Estimates, from a fitted model

ML-estimated thermal conductivity [W/(cm K)]
Nd0.1La0.9Cu1.25As2: 0.076
ZnGeSb2: 0.074
RbInTe2: 0.0094
Sr(InSe2)2: 0.0106
In2Ru: 0.0433
Zr1.12Ir0.98Sb0.855Bi0.045: 0.074
AgYbSeO: 0.0140
Cs2AgInF6: 0.0103
RbLi5S3: 0.0329
Mn0.4Zn0.6Te: 0.0274
ErAgTeS: 0.0081
P2_1/m AgHSe: 0.0075
RbTbAs4O12: 0.0261
KYO2: 0.066
Lu3Bi5Te12: 0.0103
LiMnSb: 0.0485
NaGdW2O8: 0.0293
Yb0.9Sc1.1Si2O7: 0.050
R-3m Nd2Cd17: 0.255
K3NaO2: 0.0208
Pr2.98Pb0.02Fe5O12: 0.0430
Mg2Ge0.28Si0.72: 0.0400
TbBiO3: 0.0143
PbCa2Li2O6F2: 0.0170
BeCo2F6: 0.0337
ZnO2C2: 0.0343
KCaLuI6: 0.0079
C2/c SMg(SiO3)2: 0.0422
CdCrS4: 0.0215
GaAsSe3: 0.0133
ScY0.4B0.6O3: 0.056
Sm3AlO6: 0.0277